Estimated by a model fitted to DFT

## BaNb₄O₆(100) (P4/mmm)/SrHfO₃(010) (Pnma)
ML-predicted r2SCAN+rVV10 results
remark: this method failed a lab check: work of separation
interfacial work of separation: 2.96 J m⁻²

## CdSe(10-10) (P6₃mc)/BaHBr(001) (P4/nmm)
ML-predicted r2SCAN+rVV10 results
interfacial work of separation: 0.35 J m⁻²

## Pm-3m TmMg(100) on Fd-3m YNi2(100)
ML-predicted r2SCAN+rVV10 results
interfacial work of separation: 2.94 J m⁻²

## Fm-3m Pd(100) on P63/mmc Ti3AlC2(0001)
ML-predicted r2SCAN+rVV10 results
interfacial work of separation: 5.78 J m⁻²